Ca6Hf3Fe4Co5O26 (space group No. 3) by ML-r2SCAN+U → estimated band gap 1.07 eV
Al0.45Si0.41Ca0.14O1.635 glass by ML-r2SCAN with HSE06's shift (remark: a learned potential made the glass; this method failed a lab check) → estimated optical band gap (Tauc) 6.37 eV
EuAuAl (space group Pnma) by ML-r2SCAN → enthalpy of formation -0.76 eV atom⁻¹
TlTa on amorphous HfO2 by ML-r2SCAN (remark: a learned potential made the glass; this method failed a lab check) → Φm,eff 3.96 eV
Y8SnTe3Se3 (space group R-3m), neutral Sn vacancy, Sn-rich by ML-r2SCAN+rVV10 → formation enthalpy 3.24 eV
Li2LaNb2O7(100) (space group No. 139) by ML-r2SCAN → vacuum work function 2.26 eV
Zr2In5NiAgAu2 (space group No. 160) by ML-r2SCAN → estimated band gap 0.00 eV
Gd9Co14SiGe12Rh (space group No. 44) by ML-r2SCAN → mean linear CTE at 300 K 10.9 ppm/°C
NbCo5Ge5 (space group Cmmm) by ML-PBEsol with spin–orbit coupling → electrical resistivity at 300 K 34.8 μΩ cm
cubic CsCl(110)/MgAgAs-type HoAuSn(110) interface, coincidence cell 2 by ML-r2SCAN+rVV10 with HSE06 band edges (remark: 4f levels left out) → valence band discontinuity ΔEv (positive if higher in CsCl) -5.03 eV
Mo5Ge4 (space group Pnma), (031) surface by ML-PBEsol → vacuum work function 4.61 eV
K2BeSnTe4 (space group I-42m) by ML-HSE06 → high-frequency dielectric constant 6.50